A fitted model's guesses for possibly hypothetical materials (not simulated directly):

an ML model of an optimally tuned hybrid predicts that Fe2NbMg2KB4O14 [Cc] has an estimated band gap of 4.59 eV.
ML-r²SCAN+rVV10 predicts that melt-quenched amorphous In0.69Ga0.22Sn0.09O1.545 (remark: a learned potential made the glass) has a formation energy of -1.82 eV/atom.
ML-r2SCAN gives Al3Ca7GeAs [R-3] an energy of formation of -0.53 eV/atom.
ML-r²SCAN with hybrid band edges gives the a-Al2O3/AlGaAs2 interface (remark: a learned potential made the glass; this method failed a lab check) an electron barrier of 1.37 eV.
ML-r2SCAN gives a-Au10Mo88Ti2 (remark: a learned potential made the glass) a density of 10.75 g/cm³.
ML-r²SCAN+rVV10 with HSE06 band edges gives a TiC(100) [Fm-3m] contact to Bi2O2Se(101) [I4/mmm] (remark: this method failed a lab check) an electron barrier of 0.03 eV.
ML-r2SCAN gives SnMgK2S4 [I-4] a bulk modulus of 25.4 GPa.
ML-r2SCAN predicts that a-B24Mo56W20 (remark: a learned potential made the glass; the modulus is about 15% above a fully relaxed glass's) has a Young's modulus of 235 GPa.
ML-HSE06 predicts that Ni on Mg's site in Ba2MgBi2 [Cmc21] (remark: further charges may be stable) has a transition level above valence band (0/-1) of 0.40 eV.
ML-PBEsol gives Ga9Rh3Eu2 [R3] a bulk modulus of 107 GPa.
ML-r2SCAN gives Mn2LaGeN [Cmcm] an estimated band gap of 0.00 eV.
ML-r²SCAN+rVV10 with HSE06 band edges predicts that the Sn_P defect in CdSbP [C2] (in the growth that favours it most) (remark: further charges may be stable) has a formation energy with Fermi level in mid gap of 1.13 eV.